Estimates from a network trained on simulations for materials that may not exist (not calculations).

Compound & Space group & Functional & Debye temperature [K] \\
\hline
Sr$_{5}$Al$_{2}$Zn$_{7}$Si$_{2}$Pt$_{6}$ & P4/nmm & ML-r2SCAN & 228 \\
Ba$_{4}$Ru$_{2}$Te$_{9}$ & P321 & ML-r2SCAN & 155 \\
ZnGa$_{2}$ZrN$_{4}$ & I-42m & ML-r2SCAN & 494 \\
In4SnTe4 & Pa-3 & ML-r2SCAN+rVV10 & 161 \\
Sc$_{2}$Ag$_{3}$Pd$_{3}$Pt$_{2}$ & C2/c & ML-r2SCAN & 278 \\
Ba2SnPo3F2 & Pnma & ML-r2SCAN+rVV10 & 173 \\
Li$_{2}$ZnZrO$_{4}$ & I-4m2 & ML-r2SCAN & 608 \\
LiZn$_{2}$GaS$_{4}$ & I-42m & ML-r2SCAN & 360 \\
Rb$_{4}$Ag$_{8}$Br$_{8}$Cl$_{3}$F & P-1 & ML-r2SCAN+rVV10 & 135 \\
Sc$_{4}$Rh$_{2}$Tl$_{5}$ & P2/m & ML-r2SCAN & 214 \\
Zn$_{2}$(SeO$_{4}$)(WO$_{3}$) & P2$_{1}$ & ML-r2SCAN & 283 \\
Gd$_{6}$TeAs$_{4}$S & F-43m & ML-r2SCAN+rVV10 & 283 \\
Pt$_{2}$ZrGe & P4/mmm & ML-r2SCAN & 224 \\
BaLaRuO$_{4}$ & Cm & ML-r2SCAN+U & 374 \\
FeSi$_{8}$NiAg$_{2}$Pt$_{2}$ & P4mm & ML-r2SCAN & 357 \\
TiNbMn$_{2}$Ge$_{4}$ & Amm2 & ML-r2SCAN & 435 \\
V$_{6}$RhSb & Pm-3 & ML-r2SCAN & 470 \\
CoGe2B4 & R-3m & ML-r2SCAN & 575 \\
BaPdPt & P6$_{3}$/mmc & ML-r2SCAN+rVV10 & 202 \\
Sc$_{5}$Pd$_{4}$Ni & P4/mmm & ML-r2SCAN & 323 \\
Y$_{3}$Mg$_{3}$MnZnAl & P-6 & ML-r2SCAN & 343 \\
CuMgScO$_{4}$ & Imma & ML-r2SCAN+U & 597 \\
Ag$_{2}$MgGeTe$_{2}$O$_{2}$ & Fmm2 & ML-r2SCAN & 204 \\
Ca11Zn2Te3S10 & C2 & ML-r2SCAN & 348 \\
ScVIrCu & F-43m & ML-r2SCAN & 290 \\
CaY$_{2}$LuIn$_{3}$O$_{9}$ & R3m & ML-r2SCAN & 358 \\
RaFe$_{3}$Ge$_{2}$Ru$_{4}$C & P3m1 & ML-r2SCAN & 345 \\
SrCo2Ge2 & I4/mmm & ML-r2SCAN & 358 \\
MgTi$_{4}$C$_{3}$N$_{2}$ & P3m1 & ML-r2SCAN & 917 \\
YSn$_{5}$ & Cmcm & ML-r2SCAN+rVV10 & 202 \\
Mg$_{3}$ZnSi$_{4}$Os$_{10}$Se$_{2}$ & P4/mbm & ML-r2SCAN & 356 \\
TaNb$_{2}$Au$_{2}$ & I4/mmm & ML-r2SCAN & 273 \\